Surrogate-model predictions

PtSn (10-11) on a CaHBr (001) substrate by ML-r2SCAN+rVV10 (remark: this method failed a lab check: work of separation) => work of separation 0.37 J/m²
Fd-3m HfMo2(100) on I4/mmm TiGa3(001) by ML-r2SCAN+rVV10 => work of separation 4.21 J/m²
R-3m KErS2(0001) on R-3m CdCl2(0001) by ML-r2SCAN+rVV10 => work of separation 0.26 J/m²
TaAs2 (10-1) on a Hf2Si (101) substrate by ML-r2SCAN+rVV10 => work of separation 2.52 J/m²